* CaBaPF (R3̄): ML-r2SCAN shifted to the HSE06 gap RI at 589 nm (polarization ⊥ c) 2.66
* BaCaMo2O8 (P-3m1): ML-r2SCAN shifted to the HSE06 gap RI at 589 nm (polarization ⊥ c) 1.84
* MnGaBrO₆ (P3̄1c): ML-r2SCAN shifted to the HSE06 gap RI at 589 nm (polarization ⊥ c) 2.55
* CaZnNiF6 (P42nm): ML-r2SCAN shifted to the HSE06 gap RI at 589 nm (polarization ⊥ c) 1.48